Estimates from a network trained on simulations for possibly hypothetical materials (not simulated directly)

ML-r2SCAN+rVV10 with HSE06 band edges predicts that hafnium oxide (101) (tetragonal zirconia structure) with a zinc(0001) overlayer has an n-type barrier height of 1.95 eV.
ML-r2SCAN+rVV10 with HSE06 band edges gives gallium phosphate (01−12) (berlinite type) with a silver(001) overlayer an n-type barrier height of 2.44 eV.
ML-r2SCAN+rVV10 with HSE06 band edges gives silica(0001) (quartz structure) with a platinum(111) overlayer an n-type barrier height of 3.51 eV.
ML-r2SCAN+rVV10 with HSE06 band edges gives La-terminated lanthanum oxyorthosilicate (010) (X1 oxyorthosilicate type) with a gold(001) overlayer an n-type barrier height of 3.25 eV.